compound & symmetry & case & theory & energy to exchange two nearby atoms [eV] \\
\hline
RhMn2 & P21/c & Mn and Rh on each other's sites, charge: 0 & ML-r²SCAN & 0.85 \\
GeHg$_2$Te$_4$ & No. 166 & (Ge_Hg + Hg_Ge) defect complex, charge: 0 & ML-r2SCAN+rVV10 & 0.14 \\
Ga$_2$LiMg & No. 216 & (Ga_Li + Li_Ga) defect complex, charge: 0 & ML-r²SCAN & 0.61 \\
Au$_3$In & No. 59 & (Au_In + In_Au) defect complex, charge: 0 & ML-r²SCAN & 0.43 \\
copper(II) pyrovanadate & No. 43 & one copper and one vanadium atom with their lattice sites swapped, charge: 0 & ML-r²SCAN & 2.51 \\
cobalt monophosphide & No. 123 & (Co_P + P_Co) defect complex, charge: 0 & ML-r²SCAN & 3.31 \\
Ca3Au2Zn & P4/mmm & Au and Zn on each other's sites, charge: 0 & ML-r²SCAN & 0.01 \\
Ga$_2$Mn$_3$Nb$_5$Rh$_{70}$ & No. 164 & (Mn_Rh + Rh_Mn) defect complex, charge: 0 & ML-r²SCAN & -0.18 \\
Al$_3$NbO$_9$SnZn & No. 194 & (Nb_Al + Al_Nb) defect complex, charge: 0 & ML-r²SCAN & 1.71 \\
As2S3 & Cm & As and S on each other's sites, charge: 0 & ML-r2SCAN+rVV10 & 1.60 \\
B$_6$RhSc$_2$ & No. 55 & (Rh_Sc + Sc_Rh) defect complex, charge: 0 & ML-r²SCAN & 3.45 \\
C$_3$Ga$_2$Y$_5$ & No. 2 & (Ga_Y + Y_Ga) defect complex, charge: 0 & ML-r²SCAN & 3.86 \\
Ni$_5$Pt$_7$ & No. 123 & (Ni_Pt + Pt_Ni) defect complex, charge: 0 & ML-r²SCAN & 0.15 \\
Bi6IrO12 & P31c & Ir and Bi on each other's sites, charge: 0 & ML-r²SCAN & 1.83 \\
AgO$_9$P$_3$Sr & No. 19 & (Ag_Sr + Sr_Ag) defect complex, charge: 0 & ML-r²SCAN & 0.94 \\
Hf4GeSi7 & I212121 & Ge and Si on each other's sites, charge: 0 & ML-r²SCAN & -0.06 \\
Bi$_6$O$_{12}$Ru & No. 148 & (Bi_Ru + Ru_Bi) defect complex, charge: 0 & ML-r²SCAN & 0.63 \\
sodium niobium oxide & No. 161 & (Na_Nb + Nb_Na) defect complex, charge: 0 & ML-r²SCAN & 2.78 \\
AgBMg$_2$Te$_4$ & No. 121 & (Ag_Mg + Mg_Ag) defect complex, charge: 0 & ML-r2SCAN+rVV10 & 0.23 \\
Bi$_3$O$_6$Y & No. 146 & (Y_Bi + Bi_Y) defect complex, charge: 0 & ML-r²SCAN & -0.13 \\
CuO$_5$Sr$_4$ & No. 12 & (Cu_Sr + Sr_Cu) defect complex, charge: 0 & ML-r²SCAN & 2.17 \\
BaZrS3 & Pnma & Ba and Zr on each other's sites, charge: 0 & ML-r²SCAN & 3.71 \\
CaF$_6$MgNi & No. 163 & (Mg_Ni + Ni_Mg) defect complex, charge: 0 & ML-r2SCAN+U & -0.04 \\
O$_8$Pd$_3$Si & No. 121 & (Pd_Si + Si_Pd) defect complex, charge: 0 & ML-r²SCAN & 1.59 \\
BeZn3Se4 & P-4m2 & Be and Zn on each other's sites, charge: 0 & ML-r2SCAN+rVV10 & -0.06 \\
La$_2$O$_{12}$RuSbSi$_4$ & No. 12 & (Ru_Sb + Sb_Ru) defect complex, charge: 0 & ML-r²SCAN & 2.40 \\
Sb$_4$Se$_3$ & No. 166 & (Sb_Se + Se_Sb) defect complex, charge: 0 & ML-r2SCAN+rVV10 & 0.23 \\
Mg10Ti12Fe9NiO44 & Pm & Fe and Ti on each other's sites, charge: 0 & ML-r2SCAN+U & 0.18 \\
Cu$_3$SiZn$_2$ & No. 194 & (Zn_Cu + Cu_Zn) defect complex, charge: 0 & ML-r²SCAN & 0.34 \\
molybdenum disilicide & No. 139 & (Si_Mo + Mo_Si) defect complex, charge: 0 & ML-r²SCAN & 6.06 \\
Al$_2$BaIn$_{11}$Mg$_3$ & No. 156 & (Al_Mg + Mg_Al) defect complex, charge: 0 & ML-r²SCAN & -0.07 \\
O$_{12}$Si$_3$Y$_4$ & No. 220 & (Y_Si + Si_Y) defect complex, charge: 0 & ML-r²SCAN & 4.72 \\